According to ML-r2SCAN, Pd5CdSb [P4/mmm] has a predicted band gap of 0.0 eV.